NpNaO4 (#64); ML-DFT (r2SCAN); hole effective mass 2.8 m_0
TaGdO4 (#13); ML-DFT (r2SCAN) (remark: without LO-TO splitting); maximum zone-center phonon frequency (no LO-TO splitting) 811 cm⁻¹
Pr2TeSe2 (#122); ML-r2SCAN+rVV10 (remark: without LO-TO splitting); maximum zone-center phonon frequency (no LO-TO splitting) 173 cm⁻¹
CuSiO3 (#2); ML-r2SCAN+U+rVV10; enthalpy of formation -2.2 eV atom⁻¹
NiCa2TeO6 (#14), (10-1) slab, from the bulk band edges; ML-r2SCAN+U; valence band maximum below the vacuum level 6.6 eV
amorphous Co22Fe54Zr16Nb8; ML-DFT (r2SCAN) (remark: a learned potential made the glass); dens. 7.8 g/cm3
Cu2WS7 (P21); ML-hybrid DFT (HSE06); estimated band-gap energy 2.1 eV
Zn11PdHf (#12); ML-DFT (r2SCAN); estimated band-gap energy 0.0 eV
discandium carbide (01-11) [P-3m1] deposited on gadolinium niobate (010) [C2/c]; ML-r2SCAN+rVV10 with HSE06 band edges (remark: this method failed a lab check; 4f levels left out); n-type barrier height 0.5 eV
I in Ni at 700 K; ML-DFT (r2SCAN); free energy of grain boundary segregation -1.3 eV
single-layer bismuth selenide contacted by cobalt(0001); ML-r2SCAN+rVV10 with HSE06 band edges (remark: this method failed a lab check); n-type barrier height -0.8 eV
CdSm2SeO8 (#15); ML-DFT (r2SCAN); compression modulus 134 GPa